Rough figures, taken from calculations and perturbed at random

Compound  Space group  Case  Functional  Remark  Result
α-quartz SiO2  P3221  Ga on Si's site next to Ga on Si's site  approximate HSE  the host may rearrange around Ga_Si–Ga_Si(+1)  trap level Et − Ev (+/0) 0.02 eV
C  Fd-3m, No. 227  aluminum–nitrogen complex (Al_{C}–N_{C})  approximate HSE  -  pairing energy (n-type limit, EF = Ec, > 0 is attractive) 1.73 eV
alpha-Al2O3  R-3c, No. 167  carbon–carbon complex (C_{Al}–C_{O})  approximate HSE  a level of C_Al–C_O may be missing  trap level Et − Ev (0/−) 3.66 eV
HfSiO4  I4_1/amd, No. 141  gallium hopping between interstitial positions, zircon-type, singly positive  approximate r²SCAN  -  E_mig along [0 0 1] 0.17 eV
tetragonal SrTiO3  I4/mcm  Mg on Ti's site next to Sc on Ti's site  approximate HSE  sensitive to the host's soft mode; the perfect host can distort, which the reference lacks; Mg_Ti–Sc_Ti(-1) has rearranged away from the named sites; the host may rearrange around Mg_Ti–Sc_Ti(-1); the host may rearrange around Mg_Ti(0)  pairing energy ((Mg_{Ti}–Sc_{Ti})′ from Mg_{Ti}^{×} + Sc_{Ti}′, > 0 is attractive) -0.5 eV
zinc-blende GaAs  F-43m  In on Ga's site next to interstitial H  approximate HSE  -  pairing energy (p-type limit, EF = Ev, > 0 is attractive) 0.08 eV
NiSi  Pnma, No. 62  boron hopping between interstitial positions, orthorhombic  approximate r²SCAN  -  E_mig along [1 0 0] 0.96 eV
c-Si  -  bismuth–nickel complex (Bi_{Si}–Ni_{i})  approximate HSE  -  trap level Et − Ev (+/0) 0.98 eV
MgO  Fm-3m, No. 225  nitrogen–scandium complex (N_{O}–Sc_{Mg})  approximate HSE  -  trap level Et − Ev (2+/+) 0.57 eV
m-HfO2  -  tungsten–vacancy complex (W_{Hf}–V_{Hf})  approximate HSE  W_Hf–v_Hf can rearrange into a lower defect; v_Hf(-4) may not be converged  pairing energy ((W_{Hf}–V_{Hf})′′′ from W_{Hf}^{•} + V_{Hf}′′′′, > 0 is attractive) 1.55 eV
zinc-blende Si0.5Ge0.5  F-43m, No. 216  antimony–oxygen complex (Sb_{Si}–O_{i}), alloy in an ordered configuration  approximate HSE  -  pairing energy ((Sb_{Si}–O_{i})′ from Sb_{Si}^{•} + O_{i}^{×} + 2 e⁻, > 0 is attractive) -0.07 eV
ZnTe  F-43m, No. 216  diffusion of the Al_{Zn}-V_{Zn} complex, zinc-blende, singly negative  approximate r²SCAN  -  migration barrier in all three dimensions 1.46 eV